Crystal; Space group; Theory; Width of hyperbolic range [eV]
Sc5InCoPtRh5; P1, no. 1; ML-r2SCAN; 0.000
ZrP; P63/mmc; ML-r2SCAN; 0.000
Th2Al2C3; Pnnm, no. 58; ML-r2SCAN; 0.000
LaMgZn6Cu4; P63mc, no. 186; ML-r2SCAN; 0.000
La2Ir3AuSn4; P-4m2, no. 115; ML-r2SCAN; 0.000
Ca2RuIrSi2; Pmc21, no. 26; ML-r2SCAN; 0.000
MnCoNi2; P6/mmm, no. 191; ML-r2SCAN; 0.000
Cr2Rh2In; P4/mbm; ML-r2SCAN; 0.000
BaGaGe; P-6m2, no. 187; ML-r2SCAN; 0.141
HfTi3Fe4Mo8; Amm2, no. 38; ML-r2SCAN; 0.000
Zr2MnGe2C; P42mc, no. 105; ML-r2SCAN; 0.000
BaScAg2; P4/mmm, no. 123; ML-r2SCAN; 0.000
Sr7HfScCu7Sn21; I4mm; ML-r2SCAN; 0.000
Cu23Ag17; P1; ML-r2SCAN; 0.000
TaCrNi6; Pmm2, no. 25; ML-r2SCAN; 0.000
Pd4CuFe5; P4/mmm, no. 123; ML-r2SCAN; 0.000
BiGa2Al; C2/m; ML-r2SCAN; 0.000
Rh5Pd4Pt; Pbcm, no. 57; ML-r2SCAN; 0.000
Ni2GeP; Pmc21, no. 26; ML-r2SCAN; 0.000
ZrCoIrSi2; I-4m2, no. 119; ML-r2SCAN; 0.000
Ca2Li6Ge3; P-62m, no. 189; ML-r2SCAN; 0.196
Y2AuZn; Amm2, no. 38; ML-r2SCAN; 0.000
ScHf2Ag6; P6/mmm, no. 191; ML-r2SCAN; 0.000
PtIrGa; I4mm, no. 107; ML-r2SCAN; 0.000